Estimated by a model fitted to DFT

crystal & method & remark & ideal work of separation [J m-2] \\
\hline
hexagonal YbSi2 (11-20)/tetragonal Zr2Si (211) interface & estimated r²SCAN+rVV10 & - & 2.61 \\
cubic Cu (100)/hexagonal AuSn (10-11) interface & estimated r²SCAN+rVV10 & - & 2.32 \\
cubic Al (111)/orthorhombic CaTiO3 (001) interface & estimated r²SCAN+rVV10 & this method failed a lab check: work of separation & 1.22 \\
hexagonal CuS (0001)/hexagonal Ti (0001) interface & estimated r²SCAN+rVV10 & - & 4.78 \\
tetragonal NbAs (001)/tetragonal VNi3 (001) interface & estimated r²SCAN+rVV10 & - & 5.04 \\
cubic Cu3Au (110)/tetragonal MnPd (001) interface & estimated r²SCAN+rVV10 & - & 2.99 \\
R-3m Bi4Te3(10-14) on R-3m KLaS2(0001) & estimated r²SCAN+rVV10 & - & 0.23 \\
orthorhombic InI (010)/cubic GaN (110) interface & estimated r²SCAN+rVV10 & - & 0.82 \\